Approximate values from a learned model for known or invented materials (not calculations).

With ML-PBEsol, we obtain for Zr10In3Sb3 in P-62m a G of 51 GPa.
With ML-r2SCAN, we obtain for Mg5Be5InSb8As in P31m an E_form of -0.2 eV atom⁻¹.
Calculations on O-doped Al at 700 K with ML-r2SCAN yield a GB segregation free energy of -0.3 eV.
Calculations on a neutral Co vacancy in CoIrCuGe in F-43m (Co-rich) with ML-r2SCAN yield a formation energy E_f of 0.1 eV.
Calculations on Rh(110)/1L phosphorene with ML-r2SCAN+rVV10 with HSE06 band edges (remark: this method failed a lab check) yield an n-type barrier height of 0.6 eV.
Calculations on CrFr2F8 in C2/m with ML-r2SCAN yield an ε_∞ of 2.7.
Calculations on a CaSn₂S₅(001) slab in Pccn (from the bulk band edges) with ML-HSE06 yield an ionization potential (IP) of 7.0 eV.
With ML-r2SCAN, we obtain for amorphous SiO2/HfO2 with an oxide layer of 75% Sr and 25% Ag (remark: a learned potential made the glass; this method failed a lab check; the HfO2 is largely crystalline) a V_th shift of -1.25 V.
With ML-r2SCAN+rVV10, we obtain for a Tl₂In₂Te₃(111̄) slab in C2/c a surface formation energy of 0.3 J/m².
Calculations on La₃IrO₆ in R3̄ with ML-r2SCAN+rVV10 yield a predicted band gap of 2.2 eV.
Calculations on KS₃ in P2₁/c with ML-r2SCAN+rVV10 (remark: without LO-TO splitting) yield a highest optical phonon frequency at Γ of 508 cm-1.
Calculations on Zr₈Co₃Cu in I4₁/a with ML-r2SCAN yield a plasma frequency ω_p of 2.0 eV.